Values estimated by a neural network for known or invented materials.

Formula & Space group & Case & Theory & Remark & ε(0/−) − Ev [eV] \\
\hline
MgAu2SiSeTe3 & Cm & point defect v_{Au} & ML-r²SCAN with HSE06 band edges & further charges may be stable & 0.03 \\
Ga2Ca3N4 & C2/c & point defect N_{i} & ML-r²SCAN with HSE06 band edges & further charges may be stable & 1.64 \\
AcRhO3 & Pnma & O vacancy & ML-DD-RSH-CAM & further charges may be stable & 1.64 \\
MgCu2SiTeSe3 & Cm & point defect Co_{Si} & ML-r²SCAN with HSE06 band edges & further charges may be stable & 0.54 \\
HfGeTe4 & Cmc21 & Ge vacancy & ML-r²SCAN+rVV10 with HSE06 band edges & further charges may be stable & 0.32 \\
Al5As3S3 & Pmm2 & point defect N_{As} & ML-r²SCAN with HSE06 band edges & further charges may be stable & 2.21 \\
SrTaF7 & P21/m & Ti on Ta's site & ML-r²SCAN with HSE06 band edges & further charges may be stable & 2.36 \\
ordered Al0.5Ga0.5P & Pc & point defect C_{P} & ML-hybrid DFT (HSE06) & further charges may be stable & 0.05 \\
Al2ZnGeN4 & I-42m & point defect Li_{Zn} & ML-hybrid DFT (HSE06) & further charges may be stable & 0.74 \\
ScBiTe3 & R3m & Bi-site vanadium & ML-r²SCAN+rVV10 with HSE06 band edges & further charges may be stable & 0.35 \\
CsPt2S3 & R-3m & S vacancy & ML-r²SCAN with HSE06 band edges & further charges may be stable & 1.95 \\
TiGeO4 & I41md & point defect Si_{Ge} & ML-r²SCAN with HSE06 band edges & further charges may be stable & 3.19 \\
Na2KBO3 & Pmmn & point defect Cl_{O} & ML-r²SCAN with HSE06 band edges & further charges may be stable & 4.35 \\
Li3PO4 & I-43m & Li vacancy & ML-r²SCAN with HSE06 band edges & further charges may be stable & 1.79 \\
ZnAu2F8 & P21/c & Li on Zn's site & ML-DD-RSH-CAM & further charges may be stable & 2.41 \\
MoTiMgO6 & P42nm & point defect v_{Ti} & ML-hybrid DFT (HSE06) & further charges may be stable & 1.23 \\
Mg2HgTe3 & P61 & Li on Hg's site & ML-hybrid DFT (HSE06) & further charges may be stable & 0.19 \\
Zr2Hf2Ba5O13 & Fm-3m & point defect Ba_{O} & ML-hybrid DFT (HSE06) & further charges may be stable & 4.37 \\
Hf3GeO8 & I-42m & point defect Nb_{Hf} & ML-r²SCAN with HSE06 band edges & further charges may be stable & 4.55 \\
BiAlNi2Ti2 & I-42d & point defect Pb_{Bi} & ML-hybrid DFT (HSE06) & further charges may be stable & 0.02 \\
ZnRb4Te5 & C2/c & point defect Te_{Zn} & ML-DD-RSH-CAM & further charges may be stable & 1.57 \\
GeSe2O6 & P21/c & point defect N_{O} & ML-DD-RSH-CAM & further charges may be stable & 3.83 \\
Mg(NH3)CO3 & Pna21 & point defect N_{O} & ML-hybrid DFT (HSE06) & further charges may be stable & 2.90 \\
Be2SnGeAs4 & I-4 & Cu on Be's site & ML-hybrid DFT (HSE06) & further charges may be stable & 0.11 \\
Ga2ZnGeN4 & I-42m & point defect Li_{Zn} & ML-DD-RSH-CAM & further charges may be stable & 0.84 \\
diamond (carbon) & - & point defect Cu_{i} & ML-r²SCAN with HSE06 band edges & further charges may be stable & 4.41 \\
ordered CsNa0.5Li1.5P & Fdd2 & point defect v_{P} & ML-hybrid DFT (HSE06) & further charges may be stable & 2.01 \\
PtN2S2 & C2/m & point defect C_{N} & ML-r²SCAN+rVV10 with HSE06 band edges & further charges may be stable & 1.98 \\
AuNaBa4O6 & Cmcm & point defect v_{Au} & ML-hybrid DFT (HSE06) & further charges may be stable & 1.33 \\
ScVO4 & I41/amd & N on O's site & ML-r²SCAN with HSE06 band edges & further charges may be stable & 2.01 \\
GeSi2O6 & C2/c & point defect B_{Ge} & ML-hybrid DFT (HSE06) & further charges may be stable & 1.82 \\
AlMg3N3 & P21/c & point defect Mg_{Al} & ML-r²SCAN with HSE06 band edges & further charges may be stable & 0.88 \\